Surrogate-model predictions for known or invented materials:

cubic Sc-Ru-Be compound Sc6Ru7Be16 [Fm-3m, No. 225]
functional: ML-r²SCAN
average linear thermal expansivity at room temperature: 8.7 ppm/°C

C14H11Br2Cu2N5 [P-1]
functional: ML-r²SCAN
average linear thermal expansivity at room temperature: 19.9 ppm/°C

trigonal KPrCdZnS4 [P3m1, No. 156]
functional: ML-r2SCAN+rVV10
average linear thermal expansivity at room temperature: 12.3 ppm/°C

orthorhombic iron(III) tantalate [Pbcn, No. 60]
functional: ML-r2SCAN, quasi-harmonic to first order
average linear CTE at room temperature (r2SCAN): 5.2 ppm/°C

RuB [P213]
functional: ML-r2SCAN, quasi-harmonic to first order
average linear CTE at room temperature (r2SCAN): 5.1 ppm/°C

Mg3PdAu4 [P4/mmm]
functional: ML-r2SCAN, quasi-harmonic to first order
average linear CTE at room temperature (r2SCAN): 17.5 ppm/°C

Ti5Co2GaC5 [P4/mmm]
functional: ML-r²SCAN
average linear thermal expansivity at room temperature: 7.1 ppm/°C

orthorhombic Y3MnNb4Zn3Si2 [Pmm2, No. 25]
functional: ML-r²SCAN
average linear thermal expansivity at room temperature: 9.2 ppm/°C

rhombohedral sodium metaaluminate [R-3m, No. 166]
functional: ML-r2SCAN, quasi-harmonic to first order
average linear CTE at room temperature (r2SCAN): 11.5 ppm/°C

Ti4Co7Sn6 [Im-3m]
functional: ML-r²SCAN
average linear thermal expansivity at room temperature: 12.9 ppm/°C

rhombohedral lanthanum strontium oxide (LaSrO2) [R-3m, No. 166]
functional: ML-r2SCAN, quasi-harmonic to first order
average linear CTE at room temperature (r2SCAN): 11.7 ppm/°C

orthorhombic Sr7LiGe14BiO37 [Cmce, No. 64]
functional: ML-r²SCAN
average linear thermal expansivity at room temperature: 7.3 ppm/°C